Approximate values from a learned model for known or invented materials:

intermetallic SrNb2Ga [Cmcm]; ML-r2SCAN, quasi-harmonic to first order; direction-averaged linear expansion coefficient αL(300 K) computed with the r2SCAN functional: 11.0 ppm/K
Sr7Hf(BO3)6 [R-3]; ML-r2SCAN; αV/3 at room temperature: 10.1 ppm/K
TaMoAs [P4/nmm]; ML-r2SCAN, quasi-harmonic to first order; direction-averaged linear expansion coefficient αL(300 K) computed with the r2SCAN functional: 7.6 ppm/K
indium arsenide In6As [P4/mmm]; ML-r2SCAN, quasi-harmonic to first order; direction-averaged linear expansion coefficient αL(300 K) computed with the r2SCAN functional: 24.4 ppm/K
strontium tin nitride Sr5Sn2N6 [Pbam]; ML-r2SCAN+rVV10, quasi-harmonic to first order; direction-averaged linear expansion coefficient αL(300 K) computed with the r2SCAN functional: 10.8 ppm/K
calcium titanium oxide Ca6TiO8 [Fm-3m]; ML-r2SCAN; αV/3 at room temperature: 11.2 ppm/K
La2Al11NiPdPb3 [R3m]; ML-r2SCAN, quasi-harmonic to first order; direction-averaged linear expansion coefficient αL(300 K) computed with the r2SCAN functional: 12.9 ppm/K
scandium titanium silicide Sc3Ti2Si4 [P41212]; ML-r2SCAN, quasi-harmonic to first order; direction-averaged linear expansion coefficient αL(300 K) computed with the r2SCAN functional: 9.3 ppm/K
intermetallic Mg2GaCu3 [C2]; ML-r2SCAN, quasi-harmonic to first order; direction-averaged linear expansion coefficient αL(300 K) computed with the r2SCAN functional: 16.9 ppm/K
dysprosium indium gallium oxide Dy3In2GaO9 [C2/c]; ML-r2SCAN; αV/3 at room temperature: 7.8 ppm/K
Cs2Sr3Mo3Re2O20 [I41/a]; ML-r2SCAN, quasi-harmonic to first order; direction-averaged linear expansion coefficient αL(300 K) computed with the r2SCAN functional: 16.1 ppm/K
intermetallic HoPt7 [Fm-3m]; ML-r2SCAN, quasi-harmonic to first order; direction-averaged linear expansion coefficient αL(300 K) computed with the r2SCAN functional: 10.1 ppm/K
InPd5As [P4/mmm]; ML-r2SCAN; αV/3 at room temperature: 12.3 ppm/K
intermetallic BaCu2 [Fd-3m]; ML-r2SCAN, quasi-harmonic to first order; direction-averaged linear expansion coefficient αL(300 K) computed with the r2SCAN functional: 22.3 ppm/K
intermetallic La2RuRh4Bi4 [Fmmm]; ML-r2SCAN, quasi-harmonic to first order; direction-averaged linear expansion coefficient αL(300 K) computed with the r2SCAN functional: 11.9 ppm/K
Ac2InNiTe2 [R-3m]; ML-r2SCAN, quasi-harmonic to first order; direction-averaged linear expansion coefficient αL(300 K) computed with the r2SCAN functional: 13.0 ppm/K
Li3HfSnN3 [P3m1]; ML-r2SCAN+rVV10, quasi-harmonic to first order; direction-averaged linear expansion coefficient αL(300 K) computed with the r2SCAN functional: 13.4 ppm/K
tantalum osmium carbide Ta4Os2C [Fd-3m]; ML-r2SCAN, quasi-harmonic to first order; direction-averaged linear expansion coefficient αL(300 K) computed with the r2SCAN functional: 5.4 ppm/K
calcium cobalt silicide CaCo2Si2 [I4/mmm]; ML-r2SCAN; αV/3 at room temperature: 9.7 ppm/K
GeNi2 [P21/c]; ML-r2SCAN, quasi-harmonic to first order; direction-averaged linear expansion coefficient αL(300 K) computed with the r2SCAN functional: 13.2 ppm/K
Mn3SiC2 [P63/mmc]; ML-r2SCAN; αV/3 at room temperature: 9.5 ppm/K
B1 CsI; ML-r2SCAN+rVV10, quasi-harmonic to first order; direction-averaged linear expansion coefficient αL(300 K) computed with the r2SCAN functional: 29.2 ppm/K
intermetallic Zn3Ni2 [I4/mmm]; ML-r2SCAN, quasi-harmonic to first order; direction-averaged linear expansion coefficient αL(300 K) computed with the r2SCAN functional: 15.7 ppm/K
Sc18FeCoSi4Mo [F-43m]; ML-r2SCAN; αV/3 at room temperature: 10.4 ppm/K